Machine-learning estimates, not calculations

formula & system & functional & remark & transition level above valence band (+1/0) [eV] \\
\hline
baddeleyite-type HfO2 & Be-O pair (Be_i–O_Hf) & ML-HSE & shallow levels aren't counted & 2.52 \\